Properties predicted by machine learning for possibly hypothetical materials (not first-principles results).

According to ML-HSE06+SOC, the AlxGa1−xAs (x = 0.25)/AlP heterojunction, strained to Al0.9375Ga0.0625As (001) (remark: this method failed a lab check) has a barrier height for electrons going from the first layer to the second layer of -0.5 eV.
According to ML-HSE06+SOC, the AlAs1−xPx (x = 0.3125)/AlAs1−xPx (x = 0.75) heterojunction, strained to GaAs (001) (remark: this method failed a lab check) has a barrier height for electrons going from the first layer to the second layer of -0.2 eV.
At the ML-HSE06+SOC level, the GaAs/Si heterojunction, strained to GaAs (001) (remark: this method failed a lab check) shows a barrier height for electrons going from the first layer to the second layer of -0.6 eV.
According to ML-HSE06+SOC, the InxGa1−xAs (x = 0.9375)/AlxGa1−xP (x = 0.6875) heterojunction, strained to In0.75Al0.25As (001) (remark: this method failed a lab check) has a barrier height for electrons going from the first layer to the second layer of 0.5 eV.
At the ML-HSE06+SOC level, the ZnxMg1−xS (x = 0.3125)/ZnS heterojunction, strained to Zn0.875Cd0.125S (001) (remark: this method failed a lab check) shows a barrier height for electrons going from the first layer to the second layer of -0.1 eV.
At the ML-HSE06+SOC level, the In0.1875Al0.0625Ga0.75As/In0.6875Al0.1875Ga0.125As heterojunction, strained to InAs0.375P0.625 (001) (remark: this method failed a lab check) shows a barrier height for electrons going from the first layer to the second layer of 0.0 eV.
According to ML-HSE06+SOC, the In0.3125Al0.625Ga0.0625Sb/InAs1−xPx (x = 0.3125) heterojunction, strained to InP (110) (remark: this method failed a lab check) has a barrier height for electrons going from the first layer to the second layer of -0.7 eV.
According to ML-HSE06+SOC, the AlAs/Al0.5Ga0.5As0.125Sb0.875 heterojunction, strained to GaAs (110) (remark: this method failed a lab check) has a barrier height for electrons going from the first layer to the second layer of -0.1 eV.
At the ML-HSE06+SOC level, the AlxGa1−xAs (x = 0.875)/In0.1875Al0.125Ga0.6875As0.0625P0.9375 heterojunction, strained to GaAs (001) (remark: this method failed a lab check) shows a barrier height for electrons going from the first layer to the second layer of 0.0 eV.
At the ML-HSE06+SOC level, the MgS0.125Se0.0625Te0.8125/HgxZn1−xTe (x = 0.625) heterojunction, strained to Cd0.375Mg0.625Te (001) (remark: this method failed a lab check) shows a barrier height for electrons going from the first layer to the second layer of -1.4 eV.
At the ML-HSE06+SOC level, the In0.125Al0.8125Ga0.0625As0.6875P0.3125/GaAs1−xPx (x = 0.5625) heterojunction, strained to Al0.25Ga0.75As (001) (remark: this method failed a lab check) shows a barrier height for electrons going from the first layer to the second layer of 0.1 eV.
At the ML-HSE06+SOC level, the GaAs1−xSbx (x = 0.0625)/Ge heterojunction, strained to ZnSe (001) (remark: this method failed a lab check) shows a barrier height for electrons going from the first layer to the second layer of 0.1 eV.